Estimated by a model fitted to DFT

Crystal & Space group & Case & Theory & Remark & Result \\
\hline
zircon, ZrSiO4 & - & La on Zr's site next to Sc on Zr's site & surrogate HSE06 & shallow levels aren't counted & ε(-1/-2) measured down from the conduction band edge 5.51 eV \\
rock-salt MgO & - & La on Mg's site next to a vacancy of O & surrogate HSE06 & shallow levels aren't counted & +2/+1 thermodynamic level below the CBM 3.36 eV \\
zinc-blende ZnTe & - & O at an interstitial site immediately neighbouring Cl substituting for Te & ML-estimated HSE06 & shallow levels aren't counted & energy of the +1/-1 transition below the conduction band bottom 0.49 eV \\
In0.5Ga0.5As, with In and Ga in alternate (001) planes (the real alloy is mostly random) & - & nearest-neighbor pair of a cobalt atom at an interstitial site and a potassium atom occupying a gallium site & ML-estimated HSE06 & shallow levels aren't counted & ε(0/-1) measured down from the conduction band edge 0.16 eV \\
molybdenite (MoS2) & P63/mmc & C at a site normally held by S immediately neighbouring Al on the Mo sublattice & ML-predicted HSE06 & shallow levels aren't counted & depth of the -2/-3 level below the CBM 0.18 eV \\
h-BN & P63/mmc & complex of La substituting for B and a B atom at an interstitial site & ML-estimated HSE06 & shallow levels aren't counted & +2/+1 transition level relative to the CBM (downward) 4.32 eV \\
wurtzite ZnO & - & first-neighbour pair formed by the Cu-on-Zn substitution and an extra Cl atom between lattice sites & ML-estimated HSE06 & shallow levels aren't counted & ε(+1/0) measured down from the conduction band edge 0.69 eV \\
wurtzite AlN & P63mc & complex of Ca in place of one Al atom and Sc on the Al site & ML-predicted HSE06 & shallow levels aren't counted & CBM-referenced depth of ε(+1/0) 5.09 eV \\